Estimated by a model fitted to DFT

With surrogate HSE06, we obtain for the Zr_Ga substitutional defect as a nearest neighbour of interstitial Mn in β-Ga2O3 (space group C2/m) a binding energy (positive if they attract) (Fermi level at the host's own trapped hole's level) of -1.95 eV.
With ML-estimated HSE06, we obtain for the 1NN complex of Ag substituting for In with the Zn-on-In substitution in c-In2O3 an energy gain upon Ag_In(0) + Zn_In(-1) → Ag_In–Zn_In(-1) of 0.54 eV.
With ML-HSE06, we obtain for a nearest-neighbor pair of P in place of one C atom and Ag on the Si site in 4H-SiC (space group P63mc) a fixed-charge binding energy (q = -2) of 1.71 eV.
Calculations on the nearest-neighbour configuration of a single Be atom replacing Al and one C atom in place of a host O atom in sapphire (Al2O3) with ML-predicted HSE06 yield a binding energy (positive if they attract) (Be_Al(-1) + C_O(+3) → Be_Al–C_O(+2)) of 2.81 eV.
Calculations on Ga on Si's site next to interstitial Fe in low quartz (SiO2) with ML-estimated HSE06 yield an association energy for Ga_Si(-1) + Fe_i(+1) → Ga_Si–Fe_i(0) of 1.48 eV.
Calculations on Mo at a site normally held by Hf directly beside Sc on the Hf sublattice in monoclinic HfO2 with surrogate HSE06 yield a neutral binding energy of 2.97 eV.
With estimated HSE06, we obtain for the nearest-neighbour pair of the Ti-on-Al substitution and the Mo-on-Al substitution in wurtzite AlN a Fermi-level-dependent binding energy at the conduction band's bottom of 0.37 eV.
Calculations on a vacant Zr site beside Mn substituting for Zr in HfZrO4 (space group Pc) (an ordered alloy) with ML-HSE06 yield a complex binding energy, Mn_Zr(0) + v_Zr(-4) → Mn_Zr–v_Zr(-4) of 0.35 eV.
Calculations on Hf on Sn's site next to interstitial N in rutile SnO2 with surrogate HSE06 yield a binding energy (positive if they attract) (Hf_Sn(0) + N_i(+2) → Hf_Sn–N_i(+2)) of 0.44 eV.
With estimated HSE06, we obtain for a complex of K at an interstitial site and Ag occupying one Mg site at nearest-neighbour separation in rock-salt MgO a binding energy for E_F pinned at the valence band's top of -0.17 eV.
With ML-predicted HSE06, we obtain for a complex of Sr at an In site and an extra, interstitial O atom in cubic InP (space group F-43m) a binding energy at E_F = the conduction band's bottom of 0.25 eV.
Calculations on the nearest-neighbour pair of Si on the Sc sublattice and substitutional Ge on the Sc site in bixbyite Sc2O3 with ML-HSE06 yield a Fermi-level-dependent binding energy at mid-gap of 0.28 eV.